# Predictions of a model fitted to DFT for real and hypothetical materials

Im-3m W(110) on Pm-3m KTaO3(110) | ML-r2SCAN+rVV10 (remark: this method failed a lab check) | work of separation: 1.8 J m⁻²
MgGa2S4 [Fddd], S on Ga's site | ML-HSE (remark: further charges may be stable) | acceptor ionization energy (1−/0): 1.8 eV
Yb on AlN(10-10) | ML-r2SCAN with HSE06 band edges (remark: this method failed a lab check) | Schottky barrier to the conduction band: 2.5 eV
crystalline HfVN2/amorphous SiO2 stack | ML-r²SCAN (remark: a learned potential made the glass) | work per unit area to separate the interface without relaxation: 1.2 J m⁻²